| crystal | space group | theory | predicted band gap [eV] |
|---|---|---|---|
| Hf2Ir3Cu5 | Cmc21 | ML-r2SCAN | 0.0 |
| triclinic MnCoP₈ | P1̄, No. 2 | ML-r2SCAN | 0.0 |